crystal & symmetry & case & method & remark & result \\
\hline
BiSnS3 & P21/m & - & ML-r2SCAN+rVV10 & - & estimated band gap 0.00 eV \\
Ga$_{5}$O$_{7}$ & Cm & - & ML-PBEsol+U & - & electronic permittivity 4.20 \\
amorphous Au16Ge17Se60Te7 & - & - & an ML model of a learned potential & - & density 4.70 g/cm³ \\
GaGeTm & Cmmm & - & ML-DFT (r2SCAN) & 4f levels left out & estimated band gap 0.00 eV \\
C$_{36}$H$_{12}$F$_{4}$N$_{4}$ & P$\bar{1}$ & temp. 300 K & ML-DFT (r2SCAN) & - & isotopically pure lattice thermal conductivity 3.9 W/(m K) \\
CuPd(110) on TiN(001) (rock salt structure) & - & - & ML-r2SCAN+rVV10 & this method failed a lab check & work of separation 2.38 J/m² \\
Au$_{2}$BaS$_{4}$Sn & C222$_{1}$ & In$_{\mathrm{Sn}}$ & ML-r2SCAN+rVV10 with HSE06 band edges & further charges may be stable & transition level above valence band (0/-1) 0.03 eV \\
β-Al0.75In0.5Ga0.75O3/β-Al1.5In0.5O3 on β-Ga2O3(010) & - & - & an ML model of a dielectric-dependent hybrid with spin–orbit coupling & this method failed a lab check & hole barrier from the first layer into the second 0.27 eV \\
Mg6SiO8 & Fm-3m & - & ML-DFT (r2SCAN) & without LO-TO splitting & highest zone-center phonon frequency 692 cm⁻¹ \\
O$_{12}$SeTe$_{3}$ & C2/c & - & ML-hybrid DFT (HSE06) & - & electronic permittivity 4.23 \\
BeS$_{2}$Zn & Pca2$_{1}$ & - & ML-DFT (r2SCAN) & - & static dielectric constant 8.2 \\
Cr$_{10}$IrTa$_{4}$TiV$_{2}$ & Imm2 & - & ML-DFT (r2SCAN) & - & formation energy -0.03 eV per atom \\
amorphous Ge44Nb34Hf12Ga10 oxide & - & - & ML-r2SCAN+rVV10 & a learned potential made the glass & density 4.58 g/cm³ \\
LuHf5C6 & C2/m & - & ML-DFT (r2SCAN) & - & formation energy -0.98 eV per atom \\
Y$_{5}$Si$_{3}$–Ge (110) interface & - & - & ML-r2SCAN with HSE06 band edges & this method failed a lab check & electron barrier 0.52 eV \\
AlGeMoO$_{7}$P & C2/c & - & ML-r2SCANh & - & static dielectric constant 9.0 \\
DyNi2Sn & No. 225 & (111) slab & ML-DFT (r2SCAN) & - & work function 3.36 eV \\
HfO$_{32}$Sn$_{15}$ & Fmmm & - & ML-PBEsol+U & without LO-TO splitting & highest zone-center phonon frequency 775 cm⁻¹ \\
(21$\bar{3}$1)-oriented Au$_{3}$Pd$_{2}$Rh surface & P6/mmm & - & ML-DFT (r2SCAN) & - & work function 5.21 eV \\
(10$\bar{1}$1)-oriented Ag$_{2}$As$_{3}$Ni$_{8}$S$_{4}$Se$_{7}$ surface & R3 & - & ML-DFT-PBEsol & - & surface energy 0.59 J/m² \\
rhombohedral KLaS$_{2}$ (10$\bar{1}$4) deposited on trigonal Ge$_{2}$Sb$_{2}$Te$_{5}$ (0001), fit 2 & - & - & ML-r2SCAN+rVV10 & this method failed a lab check & work of separation 0.33 J/m² \\
α-SeO$_{2}$ (100) with a cubic BaZrO$_{3}$ (100) overlayer & - & - & ML-r2SCAN+rVV10 with HSE06 band edges & - & valence offset (film less substrate) 2.89 eV \\
(10$\bar{1}$4)-oriented Ba$_{2}$STe surface & R$\bar{3}$m & from the bulk band edges & ML-r2SCAN+rVV10 & - & ionization potential 4.39 eV \\
AsCoZr & F$\bar{4}$3m & temperature: 300 & ML-DFT (r2SCAN) & - & mean lattice thermal conductivity with one isotope of each element at 300 K by the Boltzmann equation in r2SCAN 24.3 W/(m K) \\